ML estimates for real and hypothetical materials (not simulated directly).

## Sr4ScAg in P4/mmm
ML-DFT-r2SCAN results
elastic constant (C44): 12.8 GPa

## Cs16W7O29 in P1
ML-DFT-r2SCAN results
elastic constant (C44): 7.4 GPa

## Mg2Au3CrS8 in R-3m
ML-DFT-r2SCAN results
elastic constant (C44): 20.3 GPa

## Y10MgGaSi4 in P31m
ML-DFT-r2SCAN results
elastic constant (C44): 35.0 GPa

## Y3ZnLa3S8 in R-3m
ML-DFT-r2SCAN results
elastic constant (C44): 43.7 GPa

## SrCuZnTi2 in I-4m2
ML-DFT-r2SCAN results
elastic constant (C44): 36.5 GPa

## MnBPO4(OH)2 in P3121
ML-r2SCAN+U results
elastic constant (C44): 43.5 GPa

## La2Pt4GaSi3 in P-31m
ML-DFT-r2SCAN results
elastic constant (C44): 60.6 GPa